Surrogate-model predictions

ML-predicted HSE06 run on hexagonal GaN, Ag_Ga-Y_Ga complex (remark: shallow levels aren't counted) finished: energy of the +1/0 transition above the valence band top = 0.13 eV
ML-estimated HSE06 run on HfSiO4 (I41/amd), nearest-neighbour pair of Re at a site normally held by Hf and substitutional Re on the Hf site (remark: shallow levels aren't counted) finished: transition level for +3/+2 relative to the VBM = 2.05 eV
estimated HSE06 run on zinc-blende GaAs, Br_As-Mg_Ga pair (remark: shallow levels aren't counted) finished: thermodynamic +1/-1 level above the valence band = 1.28 eV
ML-predicted HSE06 run on hexagonal La2O3 (P-3m1), substitutional Re on the La sublattice beside Re substituting for La (remark: shallow levels aren't counted) finished: +4/+3 charge-state transition energy above the VBM = 2.81 eV